Surrogate-model predictions

Cmce Ga(001) on Fm-3m SrSe(100) by ML-predicted r2SCAN+rVV10 (remark: this method failed a lab check: work of separation) -> interface separation energy 0.6 J m-2
Im-3m Mo(111) on Pmmn Cu3Al(100) by ML-predicted r2SCAN+rVV10 -> interface separation energy 3.6 J m-2